Machine-learning estimates, not calculations

Compound  Space group  Case  Functional  Remark  Result
zircon-type HfSiO4  -  first-neighbour pair formed by Mg at a site normally held by Si and one Al atom in place of a host Hf atom  ML-predicted HSE06  shallow levels aren't counted  transition level above valence band (+2/+1) 0.08 eV
zinc-blende InP  -  Zn_In substitutional defect adjacent to P at an interstitial site  ML-predicted HSE06  -  binding energy of the pair in charge state 0 0.88 eV
β-Ga2O3  -  Zn substituting for Ga with P substituting for Ga as its nearest neighbour  estimated HSE06  -  reaction energy gain for P_Ga(0) + Zn_Ga(-1) → P_Ga–Zn_Ga(-1) 0.22 eV
rutile TiO2  -  mobile interstitial Fe [+4]  ML-estimated r2SCAN  -  migration barrier 1.48 eV
wurtzite GaN  -  C_N-Te_N complex  estimated HSE06  -  charge-conserving binding energy for C_N(0) + Te_N(+2) → C_N–Te_N(+2) 1.3 eV
bulk hexagonal BN  -  K_int [+1]  ML-predicted r2SCAN  -  rate-limiting migration barrier 0.3 eV
orthorhombic Si2N2O  -  Cl substituting for O in the first coordination shell of a vacant O site  ML-predicted HSE06  shallow levels aren't counted  energy of the +1/-1 transition above the valence band top 4.38 eV
zinc-blende GaSb  F-43m  nearest-neighbor pair of a Zn_Ga substitution and titanium substituting for gallium  ML-HSE06  -  association energy for Ti_Ga(+1) + Zn_Ga(-1) → Ti_Ga–Zn_Ga(0) 0.24 eV
α-SnO  -  1NN complex of Al occupying one Sn site with Nb at a site normally held by Sn  ML-HSE06  -  defect-pair binding energy for Al_Sn(+1) + Nb_Sn(+1) → Al_Sn–Nb_Sn(+2) -0.17 eV
SrTiO3  I4/mcm  F migration by the vacancy mechanism, tetragonal, on O's site, paired with a vacancy of O, charge +3  ML-predicted r2SCAN  -  activation energy for migration 0.88 eV
c-Si  -  sodium interstitial beside a vacant silicon site  ML-estimated HSE06  -  binding energy with the Fermi level at mid-gap 0.87 eV
rutile SnO2  P42/mnm  complex of a Cu_i interstitial and an extra, interstitial potassium atom  surrogate HSE06  -  binding energy of the pair in charge state +2 -0.13 eV
3C-SiC  -  Ag on C's site next to interstitial C  ML-estimated HSE06  -  complex binding energy with E_F at mid-gap 3.32 eV
wurtzite AlN  P63mc  extra Be atom between lattice sites next to a single S atom replacing N  ML-HSE06  shallow levels aren't counted  transition level above valence band (+1/0) 5.19 eV
α-Al2O3  -  Fe on Al's site next to Hf on Al's site  ML-predicted HSE06  -  energy released by the reaction Fe_Al(-1) + Hf_Al(+1) → Fe_Al–Hf_Al(0) 1.01 eV
2H-WS2  P63/mmc  Mn-on-W substitution and a single N atom replacing S side by side  estimated HSE06  -  binding energy of the -2 complex -0.54 eV
α-quartz SiO2  -  sodium on the silicon site paired with sulfur replacing an oxygen atom  ML-estimated HSE06  shallow levels aren't counted  energy of the +2/+1 transition above the valence band top 2.11 eV
HfZrO4  Pc  Cr atom at an interstitial site in the +2 charge state, ordered ferroelectric  surrogate r2SCAN  -  long-range migration barrier 2.38 eV
C-type Sc2O3  -  nearest-neighbor pair of a Sc atom at an interstitial site and a vacant O site  ML-HSE06  shallow levels aren't counted  transition level above valence band (0/-1) 5.22 eV
monoclinic HfO2  -  complex of substitutional Si on the Hf site and substitutional Li on the Hf site at nearest-neighbour separation  ML-estimated HSE06  -  complex binding energy for total charge +1 1.28 eV
wurtzite BeO  -  Cr interstitial [+2]  estimated r2SCAN  -  migration barrier 1.77 eV
rutile GeO2  P42/mnm  Mg on the Ge site beside C at an O site  ML-HSE06  -  complex binding energy with E_F at the valence band's top 3.48 eV
ZrO2  P42/nmc  -1 state of mobile interstitial As, tetragonal  ML-estimated HSE06  -  migration barrier 0.88 eV
bixbyite Y2O3  -  Cl on O's site next to Li on Y's site  ML-estimated HSE06  -  pair binding energy at total charge +2 1.69 eV
cubic CeO2  -  Sc_Ce-C_i pair  ML-HSE06  shallow levels aren't counted  distance of the +4/+3 level below the conduction band 3.35 eV
zinc-blende CdTe  -  Te vacancy and a single I atom replacing Te side by side  ML-predicted HSE06  shallow levels aren't counted  transition level above valence band (+3/+1) 0.79 eV
In2O3  -  mobile interstitial C in the 0 charge state, bixbyite  ML-estimated r2SCAN  -  activation energy for migration 2.15 eV
C  Fd-3m  Ga on C moving with a neighbouring V_C [0], diamond-cubic  ML-estimated r2SCAN  -  migration barrier 9.14 eV
2H-WSe2  -  single Ni interstitial and a single Al atom replacing W on neighbouring sites  ML-predicted HSE06  -  binding energy for all-neutral constituents 1.46 eV
zinc-blende GaP  -  Co at an interstitial site as a nearest neighbour of Se on the P sublattice  ML-estimated HSE06  -  association energy for Se_P(+1) + Co_i(-1) → Se_P–Co_i(0) 0.53 eV
hexagonal La2O3  P-3m1  Ba replacing a La atom next to a C atom occupying a La site  surrogate HSE06  -  defect-pair binding energy for Ba_La(+1) + C_La(+2) → Ba_La–C_La(+3) 0.96 eV
InGaZnO4  P2/m  Ag_In-O_i complex, an ordered alloy  ML-estimated HSE06  -  binding energy (positive if they attract) (between neutral defects) 1.03 eV